Approximate values from a learned model for possibly hypothetical materials (not calculations):

When ScBe2AlSi2N6 in Cc is calculated with ML-G0W0 with spin-orbit coupling, the estimated band gap is 5.61 eV.

We ran ML-DD-RSH-CAM with spin-orbit coupling on CaTh4(SbO4)6 in I-4m2 and found that its estimated band gap is 5.65 eV.

When Ca8ZnRu2 in C2/m is calculated with ML-r²SCAN, the estimated band gap is 0.00 eV.

When Mn4B4Au2S2O17 in Pm is calculated with ML-r²SCAN (remark: without LO-TO splitting), the top optical phonon is 1470 cm⁻¹.